Fe3YO6 in P21/m was studied in ML-DFT-r2SCAN, where its estimated band gap equals 1.13 eV.
Within ML-DFT-PBEsol, Ti₂₄ZnTe₃MoAu₃ in #3 is found to have a formation energy of -0.28 eV per atom.